{"formula": "monoclinic AlNbZrGd₂O₉", "sg": "P2₁/c", "xc": "ML-r²SCAN+U", "magnetisation μ0M [T]": 0.00}
{"formula": "triclinic Al₆MnHo₁₇O₃₆", "sg": "P1", "xc": "ML-r2SCAN", "remark": "4f moments left out", "magnetisation μ0M [T]": 0.05}
{"formula": "Mn(NF6)2", "sg": "P-1", "xc": "ML-r²SCAN+U+rVV10", "magnetisation μ0M [T]": 0.16}
{"formula": "cubic AlFeScNb", "sg": "F4̄3m", "xc": "ML-r2SCAN", "magnetisation μ0M [T]": 0.01}
{"formula": "V5NiPd4", "sg": "P4/mmm", "xc": "ML-r2SCAN", "magnetisation μ0M [T]": 0.01}
{"formula": "Ta3Cr3C", "sg": "Fd-3m", "xc": "ML-r2SCAN", "magnetisation μ0M [T]": 0.03}
{"formula": "Y4CdIrO8", "sg": "Pbam", "xc": "ML-r2SCAN", "magnetisation μ0M [T]": 0.01}
{"formula": "orthorhombic PtNi₅", "sg": "Amm2", "xc": "ML-r2SCAN", "magnetisation μ0M [T]": 0.72}
{"formula": "MgMnTi2O6", "sg": "Amm2", "xc": "ML-r²SCAN+U", "magnetisation μ0M [T]": 0.00}
{"formula": "orthorhombic Ir₆TiLa₁₂", "sg": "Pmm2", "xc": "ML-r2SCAN", "magnetisation μ0M [T]": 0.02}
{"formula": "Co3AlSi2P", "sg": "Pmma", "xc": "ML-r2SCAN", "magnetisation μ0M [T]": 0.04}
{"formula": "tetragonal ZnFeBaP₂", "sg": "P4/nmm", "xc": "ML-r2SCAN", "magnetisation μ0M [T]": 0.00}
{"formula": "monoclinic VUCa₂O₆", "sg": "P2₁/c", "xc": "ML-r2SCAN", "magnetisation μ0M [T]": 0.24}
{"formula": "cubic V₂Nb₆O₇", "sg": "Fm3̄m", "xc": "ML-r2SCAN", "magnetisation μ0M [T]": 0.01}
{"formula": "monoclinic Pt₃Ni₂Ti₄", "sg": "C2/m", "xc": "ML-r2SCAN", "magnetisation μ0M [T]": 0.08}
{"formula": "tetragonal GaIr₂Y₅", "sg": "I4/mcm", "xc": "ML-r2SCAN", "magnetisation μ0M [T]": 0.03}